Approximate values: calculated results with some random noise added.

The approximate HSE06 number for the binding energy (positive if they attract) (between neutral defects) of B on Ga's site next to Cd on Ga's site in wurtzite GaN (P63mc) is 0.40 eV.
For sulfur occupying the arsenic site at the boundary between the Al₀.₂₅Ga₀.₇₅As layer and the underlying GaAs(001) (1.56×10¹⁴ per cm²), the segregation energy (from the interior of Al0.25Ga0.75As) at the approximate r²SCAN level of theory is 0.0 eV.
This section concerns In on InAs(001) (remark: this method failed a lab check: a barrier's change between two contacts on one III–V crystal; this method failed a lab check: a barrier's change between two nitrides or other such compounds on Si or Ge), whose hole barrier in approximate r2SCAN with HSE06 band edges is 0.4 eV.
With the approximate r2SCAN+rVV10 with HSE06 band edges functional, the electron barrier from the lower sheet into the upper for a bilayer with GaGeTe on top of BiI₃ works out to about 1.1 eV.
For Pmc21 AlInN2(100) [wurtzite (11-20)] on F-43m InP(110), we find the approximate r2SCAN+rVV10 with HSE06 band edges valence offset (film less substrate) to be -1.20 eV.
The approximate r2SCAN+rVV10 value of the work of separation for PbSe(110) on top of Mg₂PN₃(100) is about 1.2 J/m².
